Compound & Space group & Functional & Imaginary part of the interband dielectric function at 2 eV \\
\hline
BiNi2Ca4 & #166 & ML-r2SCAN meta-GGA & 15.1 \\
Al9NiSc & #194 & ML-r2SCAN meta-GGA & 33.4 \\
Al4AgSc5 & #65 & ML-r2SCAN meta-GGA & 23.0 \\
AuPt4B10 & #166 & ML-r2SCAN meta-GGA & 13.1 \\
GaY3O & #123 & ML-r2SCAN meta-GGA & 18.4 \\
IrTi4Nb5 & #123 & ML-r2SCAN meta-GGA & 19.5 \\
W3Re2C4 & P63/mmc & ML-r2SCAN meta-GGA & 16.7 \\
Ir6Y2B & #225 & ML-r2SCAN meta-GGA & 14.6 \\